Rough figures, taken from calculations and perturbed at random.

For the band offset CBM(Hg0.375Zn0.625S0.4375Se0.5625) − CBM(Zn0.875Cd0.125S0.5625Te0.4375) of the Zn0.875Cd0.125S0.5625Te0.4375/Hg0.375Zn0.625S0.4375Se0.5625 interface on Cd0.5625Mg0.4375S(001), approximate HSE06 + spin-orbit coupling yields -0.98 eV.
For GaN/In0.125Al0.375Ga0.5N on GaN(10−10), the approximate HSE06 + spin-orbit coupling band offset CBM(In0.125Al0.375Ga0.5N) − CBM(GaN) is about -0.2 eV.
Going by approximate HSE06 + spin-orbit coupling, the band offset CBM(In0.25Ga0.75Sb) − CBM(InAs) for the InAs/Ga0.75In0.25Sb interface on InAs(001) should be 0.85 eV.
For a system consisting of the Al0.75Ga0.25As0.375Sb0.625/GaSb0.6875As0.3125 interface on InP(001), the approximate HSE06 + spin-orbit coupling band offset CBM(GaAs0.3125Sb0.6875) − CBM(Al0.75Ga0.25As0.375Sb0.625) is about -0.65 eV.
Approximate dielectric-dependent hybrid + spin-orbit coupling puts the band offset CBM(Ba0.5Ca0.5Sn0.75Ti0.25O3) − CBM(LaAl0.25Lu0.75O3) for LaAl0.25Lu0.75O3/Ba0.5Ca0.5Sn0.75Ti0.25O3 on KTaO3(001) (remark: this method failed a lab check: barrier for electrons) at about -2.2 eV.
Approximate HSE06 + spin-orbit coupling predicts the band offset CBM(In0.8125Al0.1875As0.25P0.75) − CBM(In0.6875Ga0.3125As0.875P0.125) for the In0.6875Ga0.3125As0.875P0.125/In0.8125Al0.1875As0.25P0.75 interface on InP(001) to be about 0.45 eV.
